Surrogate-model predictions

[ML-estimated DFT-HSE06] hexagonal GaN, (Cd(Ga) + Lu(Ga)) complex (remark: shallow levels aren't counted): (0/1+) level relative to the valence band maximum = 0.01 eV
[surrogate DFT-HSE06] beta-Si3N4, (Ga(Si) + O(i)) complex: binding energy (positive = bound) for Fermi level at the conduction band minimum = -0.96 eV
[surrogate DFT-HSE06] rutile GeO2 (P4_2/mnm), (Cl(O) + Ga(Ge)) complex: binding energy (positive = bound) for Fermi level in the middle of the gap = 0.7 eV
[surrogate DFT-HSE06] α-quartz SiO2 (P3_221), (Zr(Si) + Be(i)) complex: binding energy (positive = bound) for (Zr(Si)-Be(i))•• from Zr(Si)× + Be(i)•• = 0.39 eV
[estimated DFT-HSE06] 4H-SiC (P6_3mc), (As(Si) + Fe(i)) complex: binding energy (positive = bound) for (As(Si)-Fe(i))•• from As(Si)• + Fe(i)• = -0.56 eV
[ML-DFT-HSE06] monoclinic HfO2 (P21/c), As on Hf's site next to interstitial F (remark: shallow levels aren't counted): (1+/2+) level's depth below the conduction band minimum = 5.39 eV
[ML-predicted DFT-HSE06] zinc-blende ZnSe (F4̄3m), indium incorporated on the zinc sublattice adjacent to boron incorporated on the zinc sublattice: binding energy (positive = bound) for (B(Zn)-In(Zn))× from B(Zn)′ + In(Zn)• = 0.57 eV
[estimated DFT-HSE06] hafnon (HfSiO4), (Cu(Si) + Mg(Si)) complex (remark: shallow levels aren't counted): (1−/0) level's depth below the conduction band minimum = 5.69 eV
[ML-predicted DFT-HSE06] InGaZnO4 (P2/m), Li on Ga's site next to interstitial H, an ordered alloy (remark: shallow levels aren't counted): (1−/0) level relative to the valence band maximum = 0.73 eV
[estimated DFT-HSE06] sinoite (Si2N2O), (Te(N) + F(i)) complex (remark: shallow levels aren't counted): (0/1+) level relative to the valence band maximum = 1.33 eV
[ML-predicted DFT-HSE06] α-Al2O3 (R-3c), Ca on Al's site next to Sn on Al's site: binding energy (positive = bound) for Fermi level at the valence band maximum = -0.28 eV
[ML-DFT-HSE06] zinc-blende AlAs (F-43m), Be on Al's site next to interstitial Cr (remark: shallow levels aren't counted): (1−/0) level relative to the valence band maximum = 1.9 eV